Calculated results with some random noise added

We ran approximate DFT-HSE06 on La on Hf's site next to N on O's site in HfO2 [Pca21] (remark: La_Hf–N_O(+4) has rearranged away from the named sites; La_Hf–N_O(+4) may not be converged; the host may rearrange around La_Hf(+2); the host may rearrange around N_O(+7); N_O(+7) may not be converged) and found that its binding energy (positive if they attract) (Fermi level at the host's own trapped hole's level) is 0.26 eV.

When O on C's site next to interstitial H in 4H-SiC [P63mc] is calculated with approximate DFT-HSE06, the binding energy (positive if they attract) (O_C(+2) + H_i(-1) → O_C–H_i(+1)) is 2.01 eV.

We ran approximate DFT-HSE06 on the Zn-Li pair (Zn(Si)–Liᵢ) in Si-I and found that its binding energy (positive if they attract) (between neutral defects) is 1.7 eV.